Output of a DFT surrogate for real and hypothetical materials (not first-principles results).

Task: estimate the ML-r²SCAN and r²SCAN+rVV10 result for RbAlCl₄ (Pnma).
Answer: α_el 13.6 Å³ per formula unit

Q: What does ML-DFT-HSE06 give for Cs9Ba6Cl3O11 (Pnma)?
A: The α_el is 68 Å³ per formula unit.

Task: estimate the ML-r²SCAN+U and HSE06 result for NaFeGa4O8 (Pm).
Answer: α_el 17.3 Å³ per formula unit

Q: What does ML-DFT-HSE06 give for SrPtAs₂O₅ (P2₁/c)?
A: The α_el is 16.4 Å³ per formula unit.

Task: estimate the ML-DFT-r2SCAN result for Ba3Ge2B6O16 (P-1).
Answer: α_el 31.2 Å³ per formula unit

Task: estimate the ML-DFT-HSE06 result for SrLi₄UH₁₈ (P-3m1).
Answer: α_el 27.1 Å³ per formula unit

Q: What does ML-DFT-HSE06 give for Mg₃SbAs (P2)?
A: The α_el is 22.3 Å³ per formula unit.

Task: estimate the ML-r²SCAN and r²SCAN+rVV10 result for RbCu₂ICl₂ (P2₁/m).
Answer: α_el 17.6 Å³ per formula unit

Task: estimate the ML-DFT-HSE06 result for SnSeO₄ (P2₁/c).
Answer: α_el 8.8 Å³ per formula unit

Q: What does ML-DFT-r2SCAN give for MgZnAg₄O₈ (P-43m)?
A: The α_el is 27.6 Å³ per formula unit.

Q: What does ML-DFT-r2SCAN give for Rb₆Ni₃S₄O₂ (Pccn)?
A: The α_el is 42.6 Å³ per formula unit.

Task: estimate the ML-DFT-HSE06 result for FrBiCl₁₄ (P1).
Answer: α_el 53.1 Å³ per formula unit

Task: estimate the ML-r²SCAN and HSE06 result for Gd2NCl3 (Pbcn).
Answer: α_el 16.1 Å³ per formula unit

Q: What does ML-DFT-HSE06 give for Sr₂LaGaSe₅ (P-1)?
A: The α_el is 36.4 Å³ per formula unit.

Task: estimate the ML-DFT-r2SCAN result for NbAsO₄ (P-1).
Answer: α_el 10.7 Å³ per formula unit

Q: What does ML-r²SCAN+U and HSE06 give for Fe3Cr2HfO9 (C2)?
A: The α_el is 23.5 Å³ per formula unit.